Machine-learning estimates, not calculations

## Ni₃Sn₄(001)/FePt(001) interface
ML-r2SCAN+rVV10 results
work of separation (WoS): 3.34 J/m2

## Pm-3m MgAg(100) on I4/mmm In(001)
ML-r2SCAN+rVV10 results
work of separation (WoS): 1.85 J/m2

## HfTe₂(0001)/RbAu(110) interface
ML-r2SCAN+rVV10 results
remark: this method failed a lab check: work of separation
work of separation (WoS): 0.44 J/m2

## Pd₂B(101)/ScAlN₂(100) [wurtzite (11-20)] interface
ML-r2SCAN+rVV10 results
remark: this method failed a lab check: work of separation
work of separation (WoS): 2.05 J/m2